Surrogate-model predictions

| Compound | Functional | Work per unit area to separate the interface into two free surfaces [J m⁻²] |
|---|---|---|
| ZnF2(100)/InGaSb2(001) [zincblende (100)] | estimated r2SCAN+rVV10 | 0.45 |